tetragonal Ca2Rh4AuAs3 (P-4m2, tetragonal) by ML-DFT (r2SCAN) → ε″ (interband, 1.25 eV) 27.5
hexagonal YAg2Ga3 (P6/mmm, hexagonal) by ML-DFT (r2SCAN) → σ_abs/V for a small spherical nanoparticle in water at λ = 400–700 nm 12.9 μm²/μm³
ScAu on ZnO(000-1) by ML-r2SCAN with HSE06 band edges (remark: this method failed a lab check) → p-type SBH 2.54 eV
hexagonal Ca3NiSn3Bi2 (P-62m, hexagonal) by ML-r2SCAN+rVV10 → ε″ (interband, 5 eV) 6.77
hexagonal Y6AuSb2 (P-62m, hexagonal) by ML-r2SCAN+rVV10 → RMS Fermi velocity 3.10 ×10⁵ m/s
orthorhombic K2WS4 (Pnma, orthorhombic) by ML-r2SCAN+rVV10 → predicted band-gap energy (incl. SOC) 1.99 eV
monoclinic ZnPbF4 (P2_1/c, monoclinic) by ML-r2SCAN+U and HSE06 → integrated intensity of the strongest infrared absorption band 288 km/mol
tetragonal Y8Ga4Sb3As9Pt28 (I-4m2, tetragonal) by ML-DFT (r2SCAN) → Poisson's ratio (μ) 0.353
rhombohedral Ca3Ni2 (R-3, rhombohedral) by ML-DFT (r2SCAN) → bare Drude plasma energy 2.28 eV
ZnGa2S2Se2 (P1) by ML-r2SCAN+rVV10 → second-order elastic constant C12 35 GPa
Ca2AgZnBi4 (I-4m2) by ML-r2SCAN+rVV10 → atomic volume 27.3 Å³ per atom
CaAlSnIrPt4 (P2/m) by ML-DFT (r2SCAN) → ε″ (interband, 3 eV) 11.8